Machine-learning estimates, not calculations

crystal & method & remark & result \\
\hline
cubic FeRh(100)/C49 ZrSi$_{2}$(010) & ML-estimated r2SCAN+rVV10 & - & work per unit area to separate the interface into two free surfaces 4.31 J/m² \\
hexagonal close-packed Os(10$\bar{1}$1)/hexagonal Dy(10$\bar{1}$0) & ML-estimated r2SCAN+rVV10 & - & work per unit area to separate the interface into two free surfaces 4.21 J/m² \\
hexagonal MoS$_{2}$(0001)/monoclinic VS$_{4}$(11$\bar{1}$) & ML-estimated r2SCAN+rVV10 & - & work per unit area to separate the interface into two free surfaces 0.3 J/m² \\
body-centered cubic Ta(110)/hexagonal AuSn(10$\bar{1}$1) & ML-estimated r2SCAN+rVV10 & - & work per unit area to separate the interface into two free surfaces 3.01 J/m² \\
hexagonal AuSn(10$\bar{1}$0)/tetragonal TiAl$_{3}$(101) & ML-estimated r2SCAN+rVV10 & - & work per unit area to separate the interface into two free surfaces 2.4 J/m² \\
hexagonal Hf(10$\bar{1}$1)/monoclinic SrBi$_{2}$O$_{4}$(100) & ML-estimated r2SCAN+rVV10 & this method failed a lab check: work of separation & work per unit area to separate the interface into two free surfaces 2.02 J/m² \\
full-Heusler Co$_{2}$FeAl(110)/hexagonal BeO(10$\bar{1}$0) & ML-estimated r2SCAN+rVV10 & this method failed a lab check: work of separation & work per unit area to separate the interface into two free surfaces 0.82 J/m² \\
Cmcm Al2TiO5(010) on F-43m AlAs(110) & ML-estimated r2SCAN+rVV10 & - & work per unit area to separate the interface into two free surfaces 0.63 J/m² \\
Pm-3m LaSn3(100) on Pm-3m RuAl(100) & ML-estimated r2SCAN+rVV10 & - & work per unit area to separate the interface into two free surfaces 4.42 J/m² \\
tetragonal Nb$_{5}$Si$_{3}$(100)/tetragonal SrO$_{2}$(001) & ML-estimated r2SCAN+rVV10 & this method failed a lab check: work of separation & work per unit area to separate the interface into two free surfaces 5.64 J/m² \\
C15 PrPt$_{2}$(100)/MgCu2-type YPt$_{2}$(100) & ML-estimated r2SCAN+rVV10 & - & work per unit area to separate the interface into two free surfaces 4.15 J/m² \\
B2 NdZn(100)/cubic pyrochlore Ca$_{2}$Nb$_{2}$O$_{7}$(110) & ML-estimated r2SCAN+rVV10 & this method failed a lab check: work of separation & work per unit area to separate the interface into two free surfaces 1.7 J/m² \\
P63/mmc Tm(10-10) on P-6m2 WN(0001) & ML-estimated r2SCAN+rVV10 & - & work per unit area to separate the interface into two free surfaces 5.28 J/m² \\
tetragonal Ti$_{2}$N(210)/tetragonal CoSn$_{2}$(100) & ML-estimated r2SCAN+rVV10 & - & work per unit area to separate the interface into two free surfaces 2.43 J/m² \\
cubic ZrMo$_{2}$(110)/cubic BaF$_{2}$(110) & ML-estimated r2SCAN+rVV10 & this method failed a lab check: work of separation & work per unit area to separate the interface into two free surfaces 1.25 J/m² \\
P6422 TaSi2(0001) on I41md NbAs(001) & ML-estimated r2SCAN+rVV10 & - & work per unit area to separate the interface into two free surfaces 4.96 J/m² \\
P63/mmc Ti2AlC(0001) on P6/mmm YCu5(11-21) & ML-estimated r2SCAN+rVV10 & - & work per unit area to separate the interface into two free surfaces 3.57 J/m² \\
orthorhombic perovskite BaPbO$_{3}$(001)/cubic InAs(100) & ML-estimated r2SCAN+rVV10 & - & work per unit area to separate the interface into two free surfaces 1.51 J/m² \\
cubic RuAl(111)/InSe(0001) [P$\bar{6}$m2] & ML-estimated r2SCAN+rVV10 & this method failed a lab check: work of separation & work per unit area to separate the interface into two free surfaces 1.94 J/m² \\
monoclinic As$_{2}$S$_{3}$(010)/tetragonal CuInSe$_{2}$(110) & ML-estimated r2SCAN+rVV10 & - & work per unit area to separate the interface into two free surfaces 0.33 J/m² \\
P6/mmm LaCu2(0001) on Fm-3m NbN(100) & ML-estimated r2SCAN+rVV10 & - & work per unit area to separate the interface into two free surfaces 2.03 J/m² \\
tetragonal TaMoN(001)/hcp Er(10$\bar{1}$1) & ML-estimated r2SCAN+rVV10 & - & work per unit area to separate the interface into two free surfaces 2.74 J/m² \\
I4/mcm Zr2Ni(211) on I4/mmm In(101) & ML-estimated r2SCAN+rVV10 & - & work per unit area to separate the interface into two free surfaces 2.61 J/m² \\
trigonal Ag$_{2}$F(10$\bar{1}$0)/monoclinic CoGe(001) & ML-estimated r2SCAN+rVV10 & - & work per unit area to separate the interface into two free surfaces 2.16 J/m² \\
monoclinic ScTaO$_{4}$(110)/orthorhombic Na$_{2}$S$_{5}$(001) & ML-estimated r2SCAN+rVV10 & - & work per unit area to separate the interface into two free surfaces 0.61 J/m² \\
hexagonal Pt$_{2}$Ge(10$\bar{1}$1)/rhombohedral PdCoO$_{2}$(01$\bar{1}$2) & ML-estimated r2SCAN+rVV10 & - & work per unit area to separate the interface into two free surfaces 1.87 J/m² \\
orthorhombic ScSi(001)/cubic ZnTe(110) & ML-estimated r2SCAN+rVV10 & this method failed a lab check: work of separation & work per unit area to separate the interface into two free surfaces 0.8 J/m² \\
HfO$_{2}$(001) (baddeleyite structure)–Ba(110) interface & ML-estimated r2SCAN+rVV10 & this method failed a lab check: a work of adhesion's change between two substrates & reversible work per unit area to separate the interface into two free surfaces 1.31 J/m² \\
Pa-3 PdSb2(100) on C2/m Sc2Si2O7(010) & ML-estimated r2SCAN+rVV10 & this method failed a lab check: work of separation & work per unit area to separate the interface into two free surfaces 0.55 J/m² \\
Fm-3m Au(110) on P42/mnm RuO2(101) & ML-estimated r2SCAN+rVV10 & - & work per unit area to separate the interface into two free surfaces 1.13 J/m² \\
Pt(111) on Ni2Si(100) (Co2Si structure) & ML-estimated r2SCAN+rVV10 & this method has passed no lab check, and failed one on pairs that react & reversible work per unit area to separate the interface into two free surfaces 3.98 J/m² \\
Fm-3m LaSb(100) on P4/mmm TiAl(001) & ML-estimated r2SCAN+rVV10 & - & work per unit area to separate the interface into two free surfaces 2.32 J/m² \\